These calculated values have been blurred a little, so none is exact

The Bi–Se complex (Bi<sub>Si</sub>–Se<sub>Si</sub>) in diamond cubic silicon was studied in approximate hybrid DFT (HSE06), where its pairing energy (energy cost of separating the pair) for Bi<sub>Si</sub> (q = 0) + Se<sub>Si</sub> (q = 0) ⇌ (Bi<sub>Si</sub>–Se<sub>Si</sub>) (q = 0) equals 1.09 eV.